A fitted model's guesses for materials that may not exist (not calculations)

1. BiInHfO6 (space group Cm): ML-r2SCAN+U hole mass 3.08 m_e
2. UKI$_{6}$ (space group R$\bar{3}$, #148): ML-r2SCAN+rVV10 bulk modulus 11.8 GPa
3. 71.8TeO$_{2}$–28.2Nb$_{2}$O$_{5}$ glass (mol%): ML-r2SCAN+rVV10 (remark: a learned potential made the glass) density 5.04 g/cm³
4. MgNdCsTe$_{3}$ (space group Cmcm, #63): ML-r2SCAN electronic permittivity 5.47
5. crystalline Mo3Ti on amorphous HfO2 with 4.5 O/nm² between them: ML-r2SCAN (remark: a learned potential made the glass) unrelaxed work of separation 3.05 J/m²
6. ZrZn on diamond(111): ML-r2SCAN interface energy 2.60 J/m²
7. bismuth (space group R$\bar{3}$m, #166), barium dissolved at low concentration: ML-r2SCAN+rVV10 heat of solution from its element -1.31 eV
8. RbGeCuH$_{4}$ (space group P2$_{1}$/m, #11): ML-r2SCAN hole mass 1.20 m_e